Values estimated by a neural network for materials that may not exist (not simulated directly)

In0.5Ga0.5As/In0.6875Al0.3125P on InAs(001) by ML-HSE06 + spin-orbit coupling (remark: this method failed a lab check) → electron barrier from the first layer into the second layer 0.73 eV
FeSc (space group P4/mmm), (001) surface by ML-r2SCAN → surface energy γ 1.40 J/m2